Surrogate-model predictions

compound  theory  remark  work of separation [J/m^2]
SrPd<sub>2</sub>(111) deposited on tantalum hemicarbide (01-11)  estimated r²SCAN+rVV10  -  2.3
titanium nitride (100) deposited on Ti<sub>5</sub>Al<sub>2</sub>C<sub>3</sub>(0001)  estimated r²SCAN+rVV10  -  2.99
LaZn(111) deposited on RbLuS<sub>2</sub>(0001)  estimated r²SCAN+rVV10  this method failed a lab check: work of separation  0.22
Os(0001) on SiO2(0001) (quartz structure)  estimated r²SCAN+rVV10  this method failed a lab check: a work of adhesion's change between two substrates  0.39
tantalum(110) deposited on polar orthorhombic hafnia-type hafnium oxide (100)  estimated r²SCAN+rVV10  this method failed a lab check: a work of adhesion's change between two substrates  2.53
Pnma Cs2S(001) on P4/nmm BiOBr(001)  estimated r²SCAN+rVV10  -  0.31
LaZn(110) deposited on LaCuO<sub>3</sub>(11-20)  estimated r²SCAN+rVV10  -  5.49
Im-3m Cr(110) on P4/mbm Ta3B2(111)  estimated r²SCAN+rVV10  -  4.48
palladium(110) deposited on bismuth oxyiodide (001)  estimated r²SCAN+rVV10  this method failed a lab check: work of separation  0.97
thallium(0001) deposited on vanadium monoboride (101)  estimated r²SCAN+rVV10  this method has passed no lab check, and failed one on pairs that react  1.74
dihafnium silicide (001) deposited on aluminum(100)  estimated r²SCAN+rVV10  -  3.73
iron(110) deposited on magnesium tantalate (100)  estimated r²SCAN+rVV10  this method failed a lab check: work of separation  1.7
P63/mmc Hf3Al3C5(0001) on C2/c BiO2(100)  estimated r²SCAN+rVV10  this method failed a lab check: work of separation  2.96
beryllium telluride (110) deposited on copper indium sulfide (110)  estimated r²SCAN+rVV10  -  1.33
SrSn(010) deposited on Bi<sub>4</sub>Te<sub>3</sub>(10-14)  estimated r²SCAN+rVV10  this method failed a lab check: work of separation  0.95
holmium monotelluride (100) deposited on lanthanum hexaboride (111)  estimated r²SCAN+rVV10  -  1.12